Calculated results with some random noise added

[approximate r2SCAN] wurtzite GaN, interstitial Sn atom in the +2 charge state: activation energy for migration (within the (0 0 1) plane) = 1.5 eV
[approximate r2SCAN] SiC, N_Si–V_Si complex with charge +1, 4H (remark: In r2SCAN a form with the empty site further from the guest, or the host further rearranged, lies up to 0.9 eV below the lowest compact form; In r2SCAN the search met a form with two or more host atoms on other elements' sites, 7.3 eV under the path's top; The program warned of excitonic_instability at the lowest form or on the highest hop, so an electronic state may not be the lowest; At the highest saddle the closed shell isn't the lowest electronic state): long-range migration barrier (within the (0 0 1) plane) = 6.45 eV
[approximate r2SCAN] GeO2 in P3121, Al migration by the interstitial mechanism, α-quartz, charge +1: migration barrier (in all three dimensions) = 2.78 eV
[approximate r2SCAN] MgO in Fm-3m, S hopping via vacancies, rock-salt, on O's site, paired with a vacancy of O, charge +2: activation energy for migration (in all three dimensions) = 2.74 eV
[approximate HSE06] C in Fd-3m, migration of interstitial H, diamond-cubic, charge -1: diffusion barrier (in all three dimensions) = 2.48 eV
[approximate r2SCAN] ZnO, vacancy-assisted Na on Zn sites (with V_Zn) in the -3 charge state, wurtzite (remark: The guest and the vacancy have formal charges of one sign, so they may repel, and be kept together only by the definition): rate-limiting migration barrier (within the (0 0 1) plane) = 1.53 eV
[approximate HSE06] AlAs in F-43m, interstitial Br diffusion, zinc-blende, charge +1: kinetic barrier to long-range diffusion (in all three dimensions) = 1.34 eV
[approximate r2SCAN] Ir in Fm-3m, Zn migration by the vacancy mechanism, fcc, on Ir's site, paired with a vacancy of Ir: hopping barrier for long-range diffusion (in all three dimensions) = 2.35 eV